Machine-learning estimates, not calculations

[ML-HSE06] HfO2 (hafnium oxide) (Pca2_1, No. 29), pair made of a Nb-for-Hf substitution and an As-for-Hf substitution (remark: shallow levels aren't counted): transition level (2−/4−) above Ev = 4.92 eV